Estimates, from a fitted model

For each compound: ML-estimated transverse sound speed [km/s]; ML-estimated Debye temperature [K]; ML-estimated volume per atom [Å³ per atom]; ML-estimated heat conductivity [W/m·K]; ML-estimated volume modulus [gigapascals]
NaTlSn2Br6 1.2 126 32.4 0.325 15.9
Sr3Al2N4 3.5 441 15.54 2.70 101
NaRb2I3 1.3 120 43.8 0.88 12.5
Sn5Zn3As2P8Mn2 2.7 297 21.4 2.96 65
Sr2W3O11 2.3 309 14.01 2.39 73
ordered Al0.25In0.75 (No. 14) 1.2 151 23.9 81 46.4
MgHPd 2.3 311 11.78 46.6 91
Al4Se 3.1 363 20.2 20.4 63
Hf3GeC2 3.3 445 14.50 28.4 201
Cu2.97Ag0.03AsSe4 (I-42m) 2.1 247 21.5 2.32 68
Pd0.96Ni0.04 2.0 279 14.72 68 194
Ti0.05Zr0.95N0.935 (No. 225) 4.8 573 12.02 56 234
FeCoSb 2.7 333 15.69 18.2 122
La0.94Eu0.06 (No. 225) 1.5 138 38.4 7.9 25.7
SrCd2Pd 1.7 194 23.9 36.4 53
Ag2Zn2SiO5 (No. 44) 2.1 292 13.23 1.76 102
K9Nd3PI21 1.3 119 42.9 0.405 12.4
InSeBr 1.4 147 30.2 1.58 19.9
Al0.9Ga0.1 3.1 406 16.87 116 76
SrGd2PtO5 2.6 346 13.82 1.94 152
MnAsSe3 1.8 195 23.8 3.41 32.6
Ag2Ni 1.9 265 14.97 128 122
Y2CuC (No. 194) 2.8 328 19.78 9.6 84
Pr3Al5O12 4.3 619 11.54 7.7 173
Cs4V21S25 2.9 312 18.93 2.17 55
Mn1.071Ag0.02Zn0.0085Cd0.0004Te 1.9 190 26.2 2.06 38.0
Ca2.99Mg0.01Fe1.92Al0.08Ge3O12 4.0 600 11.65 5.7 144
BaNaF3 2.6 352 15.58 2.69 55
Ba0.42Sc4Sb10.32Sn1.68 2.3 242 25.7 9.1 59
Cs2Ga0.01Ge0.99Se3 1.2 125 37.6 0.60 14.1
Ti0.9V0.1 2.8 330 17.20 10.8 105
ZnZrPd2P2 2.7 310 15.57 2.89 140